Task: estimate the ML-r2SCAN result for the (011) surface of ZrAgZnSn (space group Pmmm).
Answer: surface energy per unit area 1.31 J/m2